Estimates, from a fitted model

Each compound, then its ML-estimated direct gap [eV]
Zr6ScN9 | 1.54
Rb₂AgSb(GeBr₂)₂ | 1.72
SrTmAgSe₃ (Cmcm) | 2.48
NiAl2S4 (P-3m1) | 1.87
Li₃InP₂O₈ (C2/m) | 6.37
PtSi₃As₃ | 1.34
Mn₂S₇ | 2.04
K₄Sb₉Se₉ (P1̄) | 1.33
BaNdAgTe3 | 1.54
LiYGa₆Se₁₁ | 2.40
NaTe | 1.18
Sr₂BiNbO₆ | 3.34
Cs4CdBr6 | 4.98
H3C5O (P-1) | 2.21
Ge₀.₃₄Sn₀.₆₆S | 1.37
Cd₂Os₂Se₇ | 0.49
Na0.2Ag1.8Te | 0.66
KSe | 2.24
CuNa₂SeO₅ | 2.96
RbAsSn | 0.68
NO₃ | 3.36
Sn0.87Ge0.13S (Pnma) | 1.31
TbSI | 3.49
K2PdBr6 | 1.58
Ta0.01Nb0.99Br5 | 1.90
AlS | 3.59
Ga₂S₅ | 3.08
Ba₁₂H₈O₂CuN₄ | 1.51
Rb2Cr2Pd | 1.26
HoCo₂O₄ (R3̄m) | 2.44
Ba3NiPbO6 | 1.92
Ge₅Sb₄Te₁₄ | 0.38